Estimated by a model fitted to DFT

ML-HSE06 run on HfO2 in Pca21, Nb_Hf substitutional defect in the first coordination shell of substitutional Al on the Hf site (remark: shallow levels aren't counted) finished: ε(+2/+1) above the valence band maximum = 0.39 eV
ML-HSE06 run on α-quartz SiO2, Sc occupying one Si site and an interstitial F atom on neighbouring sites (remark: shallow levels aren't counted) finished: ε(0/-1) referenced to the valence band edge = 2.11 eV
ML-predicted HSE06 run on 2H-WSe2 in P63/mmc, K on W's site next to a vacancy of Se (remark: shallow levels aren't counted) finished: thermodynamic charge transition level (-2/-3) from the valence band = 1.36 eV
surrogate HSE06 run on rutile SnO2, Al_Sn-C_Sn pair (remark: shallow levels aren't counted) finished: 0/-1 charge-state transition energy above the VBM = 1.34 eV